(010)-oriented Ag3AsSe4 surface (space group Pmn2_1), from the bulk band edges / ML-hybrid DFT (HSE06) / ionisation energy: 5.76 eV
YbSnTeO6 (space group P312) / ML-DFT-PBEsol / intrinsic resistivity at 300 K: 53 uOhm cm
monolayer GaSe on HfSiS / ML-r2SCAN+rVV10 / energy per unit area to separate the interface into unrelaxed slabs: 0.27 J m-2
ordered K0.5Na0.5TaO3 (space group R3m), Na–K antisite pair, charge: 0 / ML-DFT (r2SCAN) / swap energy ΔE_swap for two nearby atoms: 0.20 eV
ZrZn2Ga (space group P3m1) / ML-DFT (r2SCAN) / bulk modulus K: 110 GPa
GaPbS2 (space group R-3m) / ML-DFT-PBEsol / formation energy: -0.44 eV/atom
amorphous Y66Ta34 oxynitride with 40% N / ML-DFT (r2SCAN) (remark: a learned potential made the glass) / static dielectric constant: 21.8
La3Mo4O16F (space group P-1), Nb-on-Mo substitution / ML-r2SCAN with HSE06 band edges (remark: further charges may be stable) / (0/-) acceptor level above the valence band: 1.30 eV
CsBiSe2 (space group C2/c) / ML-r2SCAN+rVV10, without spin-orbit coupling, averaged at 300 K, over all directions / avg. m_h*: 2.03 m0
C16H13IN2Pb2 (space group P-1) / ML-r2SCAN+rVV10 / formation energy: -0.01 eV/atom
Ba6As2PS (space group P6_3mc) / ML-r2SCAN+rVV10 / estimated band gap: 0.00 eV
Hf6Te16Ru7 (space group I4/mmm) / ML-DFT (r2SCAN) / formation energy: -0.55 eV/atom